Estimates for ideal, clean interfaces

surrogate r2SCAN+rVV10 gives P63/mmc NiSb(10-11) on Pmmm KAuO2(010) (remark: this method failed a lab check: work of separation) a W_sep of 0.6 J m-2.
surrogate r2SCAN+rVV10 gives the Cu(111)/PbWO4(001) (scheelite type) interface (remark: this method failed a lab check: a work of adhesion's change between two substrates) a W_sep of 0.8 J m-2.
surrogate r2SCAN+rVV10 gives LiPd(10-11) deposited on WSe2(0001) (remark: this method failed a lab check: work of separation) a W_sep of 1 J m-2.
surrogate r2SCAN+rVV10 gives TaSb2(10-1) deposited on Ba3P4(010) (remark: this method failed a lab check: work of separation) a W_sep of 0.9 J m-2.
surrogate r2SCAN+rVV10 predicts that P4/mmm TiAl(101) on Pm-3m MgAg(110) has a W_sep of 2.3 J m-2.
surrogate r2SCAN+rVV10 predicts that Ti8C5(0001) deposited on WTe2(001) has a W_sep of 2.1 J m-2.
surrogate r2SCAN+rVV10 predicts that V(100) deposited on Na(111) has a W_sep of 1 J m-2.
surrogate r2SCAN+rVV10 predicts that ScNiSb(110) deposited on cubic ZnS(110) has a W_sep of 1.1 J m-2.
surrogate r2SCAN+rVV10 predicts that SmRh(110) deposited on RhSi(110) has a W_sep of 3.2 J m-2.
surrogate r2SCAN+rVV10 gives TmMg(110) deposited on Hf2Si(101) a W_sep of 2.7 J m-2.
surrogate r2SCAN+rVV10 gives the Sc(0001)/B-terminated Mo2B(001) (CuAl2 type) interface (remark: this method has passed no lab check, and failed one on pairs that react) a W_sep of 4.2 J m-2.
surrogate r2SCAN+rVV10 gives Cmcm HfGe2(001) on Fm-3m MgSe(100) (remark: this method failed a lab check: work of separation) a W_sep of 0.9 J m-2.
surrogate r2SCAN+rVV10 gives TiGe2(010) deposited on Cu2SnTe3(101) a W_sep of 1 J m-2.
surrogate r2SCAN+rVV10 gives TaB(111) deposited on BaSiN2(010) (remark: this method failed a lab check: work of separation) a W_sep of 0.8 J m-2.
surrogate r2SCAN+rVV10 gives P4/mbm Hf3Si2(100) on P-3m1 MgI2(0001) (remark: this method failed a lab check: work of separation) a W_sep of 0.4 J m-2.
surrogate r2SCAN+rVV10 gives the Ta(110)/SiO2(0001) (quartz structure) interface (remark: this method failed a lab check: a work of adhesion's change between two substrates) a W_sep of 0.2 J m-2.
surrogate r2SCAN+rVV10 predicts that P42/mnm TaO2(100) on I4/mmm Ca4Bi2O(001) (remark: this method failed a lab check: work of separation) has a W_sep of 0.9 J m-2.
surrogate r2SCAN+rVV10 gives Pm-3m ScRh3(100) on R32 Ni3Se2(10-11) a W_sep of 2.6 J m-2.
surrogate r2SCAN+rVV10 predicts that CuGaS2(110) deposited on KCl(100) has a W_sep of 0.3 J m-2.
surrogate r2SCAN+rVV10 predicts that BaZrO3(110) deposited on Sr2SnS4(100) has a W_sep of 1 J m-2.
surrogate r2SCAN+rVV10 predicts that tetragonal GeO2(110) deposited on CsBr(110) has a W_sep of 0.6 J m-2.
surrogate r2SCAN+rVV10 predicts that I4/mmm Ca2ZnN2(110) on P-1 Te3SeO8(001) has a W_sep of 0.8 J m-2.
surrogate r2SCAN+rVV10 gives Ag(111) deposited on ZrSe2(0001) (remark: this method failed a lab check: work of separation) a W_sep of 0.8 J m-2.
surrogate r2SCAN+rVV10 predicts that ScB2(0001) deposited on NbGa3(001) has a W_sep of 4.7 J m-2.